# Surrogate-model predictions for possibly hypothetical materials

RhSn2/GaSb(100) interface / ML-r2SCAN meta-GGA / interface energy: 0.67 J/m²
LaZn4/InGaAs2(001) interface / ML-r2SCAN meta-GGA / interface energy: -0.41 J/m²
ZrOs2/InAs(110) interface / ML-r2SCAN meta-GGA / interface energy: 0.64 J/m²
RuSb/F-terminated diamond(111) interface / ML-r2SCAN meta-GGA / interface energy: -4.82 J/m²
VZn3/AlGaAs2(001) interface / ML-r2SCAN meta-GGA / interface energy: 0.88 J/m²
Na/ZnO(0001) interface / ML-r2SCAN meta-GGA / interface energy: -0.42 J/m²
TiH2 on GaN(0001) / ML-r2SCAN meta-GGA / interface energy: -0.73 J/m²
ZrNi2Ga/Ga2AsP(001) interface / ML-r2SCAN meta-GGA / interface energy: 0.39 J/m²
Ti3Ga/CdZnTe2(001) interface / ML-r2SCAN meta-GGA / interface energy: 0.39 J/m²
GdB2 on InGaAs2(110) / ML-r2SCAN meta-GGA / interface energy: 0.08 J/m²
NbRh/ZnO(000-1) interface / ML-r2SCAN meta-GGA / interface energy: -1.11 J/m²
PtIn2/N-terminated diamond(110) interface / ML-r2SCAN meta-GGA / interface energy: 5.07 J/m²
Ti2AlN/GaP(100) interface / ML-r2SCAN meta-GGA / interface energy: -0.53 J/m²
NiAl/BP(001) interface / ML-r2SCAN meta-GGA / interface energy: 1.63 J/m²
ZrIr3/CdTe(001) interface / ML-r2SCAN meta-GGA / interface energy: 0.92 J/m²
YCu2/H-terminated diamond(100) interface / ML-r2SCAN meta-GGA / interface energy: 1.27 J/m²
Nb3Rh on Si(110) / ML-r2SCAN meta-GGA / interface energy: -0.13 J/m²
Y5Sn3/InGaAs2(001) interface / ML-r2SCAN meta-GGA / interface energy: -1.13 J/m²
VPt/InAs(110) interface / ML-r2SCAN meta-GGA / interface energy: 0.94 J/m²
NbSi2/AlGaN2(000-1) interface / ML-r2SCAN meta-GGA / interface energy: 1.66 J/m²
α-FeSi2/CdS(10-10) interface / ML-r2SCAN meta-GGA / interface energy: 1.73 J/m²
Ta5Si3/SiGe(100) interface / ML-r2SCAN meta-GGA / interface energy: 1.54 J/m²
FeAl/Si(110) interface, with Se segregation / ML-r2SCAN meta-GGA / interface energy: 0.65 J/m²
Rh3Se8 on AlAs(110) / ML-r2SCAN meta-GGA / interface energy: 0.54 J/m²